Machine-learning estimates for known or invented materials (not calculations)

When InAs(111)A on Si(111) is calculated with ML-r2SCAN+rVV10 with HSE06 band edges, the VBM of InAs relative to Si is 0.16 eV. We ran ML-r2SCAN+rVV10 on InTa3Se8 (space group R-3) and found that its E_f is -0.78 eV atom⁻¹. When Cl migration by the interstitial mechanism in Ag2ClF (space group F-43m) (charge: -1, path: the easiest) is calculated with ML-r2SCAN+rVV10 on a learned potential's paths, the diffusion energy barrier is 0.01 eV. When KBr(110)/BeTe(110) is calculated with ML-r2SCAN+rVV10 (remark: this method failed a lab check), the work of separation (WoS) is 0.30 J m-2. When the β-Al0.75Ga1.25O3/β-Al0.75In0.5Ga0.75O3 heterojunction, coherently strained to (001)-oriented β-Ga2O3 is calculated with an ML model of a dielectric-dependent hybrid + SOC (remark: this method failed a lab check), the VBM of β-Al0.75Ga1.25O3 relative to β-Al0.75In0.5Ga0.75O3 is -0.18 eV. We ran ML-r2SCAN on CaCoIn2 (space group Cmcm) and found that its bulk resistivity at room temperature is 32.1 μΩ cm. We ran ML-r2SCAN on Sr4TcO6 (space group R-3c) (at 300 K) and found that its κ_lat without phonon-isotope scattering is 3.7 W/mK. We ran ML-r2SCAN on InNO3 (space group R3c) and found that its static dielectric constant is 10.4. We ran ML-r2SCAN on FrMgGaF6 (space group Imma) and found that its mh is 9.0 m_0. We ran ML-r2SCAN on a (0001)-oriented PuPt5 surface (space group P6/mmm) and found that its surface formation energy is 1.78 J m-2. We ran ML-r2SCAN on Ra2BiScO6 (space group Fm-3m) and found that its mh is 2.41 m_0. We ran ML-r2SCAN on RbSbO3 (space group R3m) and found that its high-frequency dielectric constant ε∞ (r2SCAN) is 3.57. We ran ML-HSE06 on the (011) surface of AlGaCo6O12 (space group P-1) (from the bulk band edges) and found that its ionization energy is 7.50 eV. When amorphous SiO2/HfO2 with an oxide layer of 75% Cs and 25% V is calculated with ML-r2SCAN (remark: a learned potential made the glass; this method failed a lab check; the HfO2 is largely crystalline), the Vt shift is -1.718 V. We ran an ML model of a dielectric-dependent hybrid + SOC on the KNbO3/PbHf0.25Sn0.75O3 heterojunction, coherently strained to (001)-oriented LSAT (remark: this method failed a lab check) and found that its VBM of KNbO3 relative to PbHf0.25Sn0.75O3 is -0.72 eV. We ran ML-HSE06 on Al7ZnGa9O25 (space group P1) and found that its estimated band-gap energy is 5.00 eV.